Within ML-r2SCAN+rVV10, the (100) surface of Na2SnO3 (P21/c) is found to have an E_vac − E_VBM of 4.60 eV. Within ML-r2SCAN+rVV10, the (01-15) surface of Sr9Sn3Ge4S18 (R3m) is found to have an E_vac − E_VBM of 4.35 eV. Within ML-r2SCAN+rVV10, the (100) surface of NaSbS2 (C2/m) is found to have an E_vac − E_VBM of 4.89 eV. The (112) surface of ThSiO4 (I4_1/a) was studied in ML-r2SCAN, where its E_vac − E_VBM equals 6.81 eV. Within ML-r2SCAN+rVV10, the (20-1) surface of BaLaGaS4 (P2_1/m) is found to have an E_vac − E_VBM of 4.65 eV. The (312) surface of Fe7O7(OH)5 (Cm) was studied in ML-r2SCAN+U+rVV10, where its E_vac − E_VBM equals 5.23 eV. Within ML-r2SCAN, the (120) surface of CaLa2O4 (Pbcn) is found to have an E_vac − E_VBM of 4.58 eV. Within ML-r2SCAN, the (100) surface of Ba2VN3 (Cmcm) is found to have an E_vac − E_VBM of 1.85 eV. The (0001) surface of Ga2Sb4Se9 (P-3c1) was studied in ML-r2SCAN+rVV10, where its E_vac − E_VBM equals 4.77 eV. Within ML-r2SCAN+rVV10, the (10-12) surface of Gd3CuGeS7 (P6_3) is found to have an E_vac − E_VBM of 5.01 eV. Within ML-r2SCAN, the (001) surface of Cs2MoO4 (Pnma) is found to have an E_vac − E_VBM of 5.77 eV. Within ML-r2SCAN, the (100) surface of Pd2Al2O7 (C2/m) is found to have an E_vac − E_VBM of 7.87 eV.